Machine-learning estimates, not calculations

Calculations on the Ti(Hf)–Cd(Zr) pair in HfZrO4 (space group Pc) (long-range-ordered alloy) with ML-estimated HSE (remark: shallow levels aren't counted) yield an E(-3/-4) - E_VBM of 5.41 eV.

With ML-HSE, we obtain for the Sn(W)–Se(S) pair in tungstenite (WS2) (space group P63/mmc) (remark: shallow levels aren't counted) an acceptor ionization energy (0/-1) of 0.21 eV.